(120) BeHg8Cd7O16 surface in #12 by ML-r²SCAN => ionization energy 5.29 eV
amorphous silicon strontium barium oxynitride (Si0.62Sr0.23Ba0.15O0.679N0.627) by ML-r2SCAN with HSE06's shift (remark: a learned potential made the glass; this method failed a lab check) => predicted Tauc gap 4.38 eV
HgCd2O3 in #166, substitutional lithium impurity at the mercury site by ML-r2SCAN with HSE06 band edges (remark: further charges may be stable) => transition level above valence band (0/-1) 0.37 eV
beta-titanium, dilute Ta impurity by ML-r²SCAN => heat of solution from its element 0.30 eV
KTmZrSe4 in #62 by ML-r²SCAN => hole mass 0.61 m_e
Al3Ag on top of amorphous HfO2 by ML-r²SCAN (remark: a learned potential made the glass) => unrelaxed work of separation 1.94 J/m²
LuMoNbO6 in P212121 by ML-HSE => electronic permittivity 5.45
MnFeSe2 in #122 by ML-HSE => electronic permittivity 6.28
Cs2NbSeS2 in #12 by ML-r2SCAN+rVV10 => shear modulus 6.5 GPa
Ta3Sr on top of amorphous ZrO2 by ML-r²SCAN (remark: a learned potential made the glass; this method failed a lab check) => effective work function 3.54 eV
barium pyroarsenate in #2 by ML-r²SCAN => static dielectric constant 10.0
β-Al0.5In0.25Ga1.25O3/β-AlGaO3 heterojunction, pseudomorphic on β-Al1.25Ga0.75O3(010) by an ML model of a dielectric-dependent hybrid+SOC (remark: this method failed a lab check) => electron barrier from the first layer into the second 1.00 eV